Estimates from a network trained on simulations for possibly hypothetical materials (not simulated directly).

| formula | symmetry | theory | total (electronic + ionic) dielectric constant |
|---|---|---|---|
| ZnV3O(PO4)3 | P21/m | ML-r2SCAN+U and HSE06 | 9 |